antifluorite-type Li2O(110) covered by W(110)
functional: ML-r²SCAN+rVV10
interfacial separation: 2.25 Å

Mg3InScN4 in No. 33
functional: ML-r2SCAN meta-GGA
magnetic moment per atom: 0.000 μB/atom

ZrAgPd4Pt5 in No. 4
functional: ML-r2SCAN meta-GGA
reflectance (λ = 450 nm): 59.0 %

CdSnBiF9 in No. 2
functional: ML-r²SCAN+rVV10
predicted E_g^dir: 4.80 eV

MnPS3 in No. 12, at 300 K
functional: ML-r²SCAN+rVV10
median phonon scattering time for heat-carrying modes: 16.0 ps

PtNi2Fe2 in No. 12
functional: ML-r2SCAN meta-GGA
single-crystal elastic constant C11: 290 GPa

Ba7Hf4CdS16 in No. 148
functional: ML-r²SCAN+rVV10
amorphous limit of the lattice thermal conductivity: 0.569 W/m·K

Y3GaP2 in No. 194
functional: ML-r2SCAN meta-GGA
optical absorption per unit volume of a small spherical particle in water between 400 and 700 nm: 16.9 μm²/μm³

BiGaO3 in No. 74
functional: ML-r²SCAN shifted to the HSE06 gap
Abbe number (ν_d): 18.7

Sr4P2IBr in No. 166
functional: ML-r²SCAN+SOC
VB spin splitting: 0.00 meV

ThHf2N3 in Immm
functional: ML-r2SCAN meta-GGA
predicted energy gap including spin-orbit interaction: 0.00 eV

InRhGa in P-62m
functional: ML-r2SCAN meta-GGA
colour parameter L*: 76.8

Cr2SiO4 in Fddd
functional: ML-HSE06 hybrid DFT
maximum local moment m_max: 3.09 μ_B

Ba3B2Te6 in No. 15
functional: ML-r²SCAN+rVV10
maximum longitudinal phonon frequency at the Gamma point: 666 1/cm

SnNb2O6 in No. 9
functional: ML-r2SCAN meta-GGA
double refraction: 0.125

P-3m1 PtS2(0001) on P-3m1 La2O3(0001)
functional: ML-r²SCAN+rVV10 with HSE06 band edges
conduction-band offset (film minus the substrate): -3.66 eV